Machine-learning estimates, not calculations

At the estimated HSE06 hybrid DFT level, Be on Hf's site next to In on Hf's site in monoclinic HfO2 (P21/c) (remark: shallow levels aren't counted) shows an acceptor ionization energy (-/0) of 1 eV.